## Bi2SiO5(100) [Cmc2_1] with a GeTe(100) [Fm-3m] overlayer
ML-r2SCAN+rVV10 with HSE06 band edges results
VBO (GeTe − Bi2SiO5): 3.4 eV

## C2/c SrGeO3(10-1) on P-3m1 SnSe2(0001)
ML-r2SCAN+rVV10 with HSE06 band edges results
VBO (SrGeO3 − SnSe2): -1.9 eV

## ZrO2(110) [Pca2_1] with a La2Hf2O7(110) [Fd-3m] overlayer, fit 2
ML-r2SCAN+rVV10 with HSE06 band edges results
VBO (La2Hf2O7 − ZrO2): -0.1 eV

## LaYO3(001) [Pnma] with a TmOI(001) [P4/nmm] overlayer
ML-r2SCAN+rVV10 with HSE06 band edges results
remark: 4f levels left out
VBO (TmOI − LaYO3): -1.1 eV

## P63/mmc AgAlO2(10-10) on Pm-3m BaSnO3(100)
ML-r2SCAN+rVV10 with HSE06 band edges results
VBO (AgAlO2 − BaSnO3): 0.5 eV

## CdCN2(11-20) [R-3m] with an Ag2ZnSiS4(010) [Pc] overlayer, fit 3
ML-r2SCAN+rVV10 with HSE06 band edges results
VBO (Ag2ZnSiS4 − CdCN2): 0.1 eV

## InAs(110) [F-43m] with a GeS(001) [Pnma] overlayer, fit 2
ML-r2SCAN+rVV10 with HSE06 band edges results
VBO (GeS − InAs): 0.0 eV

## Fm-3m MgS(100) on Pna21 ZnSiN2(010)
ML-r2SCAN+rVV10 with HSE06 band edges results
VBO (MgS − ZnSiN2): 0.1 eV

## PbSe(110) [Fm-3m] with an Ag2BaS2(0001) [P-3m1] overlayer
ML-r2SCAN+rVV10 with HSE06 band edges results
VBO (Ag2BaS2 − PbSe): -0.8 eV

## P63/mmc BN(0001) on Ia-3 Y2O3(110)
ML-r2SCAN+rVV10 with HSE06 band edges results
VBO (BN − Y2O3): -0.5 eV

## CdSnP2(110) [I-42d] with a Cs2PtC2(10-10) [P-3m1] overlayer
ML-r2SCAN+rVV10 with HSE06 band edges results
VBO (Cs2PtC2 − CdSnP2): 1.2 eV

## BaTe2(100) [I4/mcm] with a SrCN2(01-12) [R-3m] overlayer, fit 2
ML-r2SCAN+rVV10 with HSE06 band edges results
VBO (SrCN2 − BaTe2): -1.8 eV

## Na3AgO2(001) [Ibam] with a ZnS(110) [F-43m] overlayer
ML-r2SCAN+rVV10 with HSE06 band edges results
VBO (ZnS − Na3AgO2): -1.7 eV

## AlGaAs2(001) [P-4m2] [zincblende (100)] with a Bi2Se3(0001) [R-3m] overlayer
ML-r2SCAN+rVV10 with HSE06 band edges results
VBO (Bi2Se3 − AlGaAs2): -1.0 eV

## Cu2ZnSnS4(100) [I-4] with a SiC(100) [F-43m] overlayer
ML-r2SCAN+rVV10 with HSE06 band edges results
VBO (SiC − Cu2ZnSnS4): -1.0 eV

## Fm-3m CaSe(100) on I4/mmm Ca4Sb2O(001)
ML-r2SCAN+rVV10 with HSE06 band edges results
VBO (CaSe − Ca4Sb2O): -1.4 eV

## AlPO4(0001) [P3_121] with a BaF2(111) [Fm-3m] overlayer, fit 2
ML-r2SCAN+rVV10 with HSE06 band edges results
VBO (BaF2 − AlPO4): -0.8 eV

## Cu2ZnSnS4(100) [I-4] with a PbO(100) [Pbcm] overlayer
ML-r2SCAN+rVV10 with HSE06 band edges results
VBO (PbO − Cu2ZnSnS4): 0.6 eV

## P63/mmc WS2(0001) on F-43m BeTe(110)
ML-r2SCAN+rVV10 with HSE06 band edges results
VBO (WS2 − BeTe): 0.1 eV

## GaAs(110) [F-43m] with an YNiBi(110) [F-43m] overlayer, fit 2
ML-r2SCAN+rVV10 with HSE06 band edges results
VBO (YNiBi − GaAs): 0.6 eV

## HfSe2(0001) [P-3m1] with a Ba2ZrO4(001) [I4/mmm] overlayer
ML-r2SCAN+rVV10 with HSE06 band edges results
VBO (Ba2ZrO4 − HfSe2): 0.0 eV

## Ca2Ge(001) [Pnma] with a TeO2(101) [P4_12_12] overlayer
ML-r2SCAN+rVV10 with HSE06 band edges results
VBO (TeO2 − Ca2Ge): -2.9 eV

## P42/nmc HfO2(001) on R-3m RbLuO2(10-14)
ML-r2SCAN+rVV10 with HSE06 band edges results
VBO (HfO2 − RbLuO2): -1.5 eV

## MgGeP2(001) [I-42d] with a ScF3(110) [Pm-3m] overlayer
ML-r2SCAN+rVV10 with HSE06 band edges results
VBO (ScF3 − MgGeP2): -5.8 eV